Estimates, from a fitted model

# ML-estimated room-temperature thermal conductivity [W m⁻¹ K⁻¹]; ML-estimated atomic volume [Å³ per atom]; ML-estimated elastic modulus [GPa]
VBaSb<sub>3</sub> | 2.0, 28.2, 59
YbYNa<sub>2</sub>F<sub>8</sub> | 2.6, 12.89, 93
R-3 CrGeSe3 | 2.8, 22.3, 54
Ti0.757Hf0.25S2 | 3.7, 19.90, 67
BeAl<sub>1.95</sub>Fe<sub>0.05</sub>O<sub>4</sub> | 23, 8.25, 374
Ti0.97Nb0.03O0.0021 | 17, 17.59, 118
Zr<sub>3</sub>Si<sub>4</sub>Pd<sub>3</sub> | 10, 16.02, 231
Sr<sub>3</sub>MnGe<sub>2</sub>Ru<sub>2</sub>O<sub>13</sub> | 2.0, 13.59, 103
NaVAu2Se6 | 0.78, 24.4, 28.5
Zn<sub>0.7</sub>Be<sub>0.3</sub>Te | 6.8, 26.3, 70
CuCr<sub>0.95</sub>Sn<sub>1.05</sub>S<sub>4</sub> | 1.3, 18.90, 87
Fm-3m SnTl<sub>2</sub>Br<sub>6</sub> | 0.50, 31.8, 22.3
GeTe<sub>0.95</sub>Se<sub>0.05</sub> | 1.5, 27.1, 53
BO<sub>3</sub>Tl | 7.3, 11.39, 120
Ba<sub>0.86</sub>Zn<sub>0.14</sub>F<sub>2</sub> | 1.8, 17.46, 66
SnCdAg<sub>2</sub>S<sub>4</sub> | 1.0, 24.2, 41.3
YbCsTe<sub>2</sub> | 1.0, 38.0, 37.1
PdSbTm | 3.0, 22.5, 121
MnPBr<sub>3</sub> | 1.8, 27.7, 26.3
Rb6SF4 | 1.0, 26.4, 30.4
LiY0.99Er0.01F4 | 5.6, 11.95, 92
BaFPbBiS<sub>3</sub> | 0.71, 25.3, 56
Y<sub>2</sub>Zr<sub>2</sub>O<sub>7</sub> | 2.2, 13.08, 233
Sn2GeS4 | 1.1, 24.9, 36.4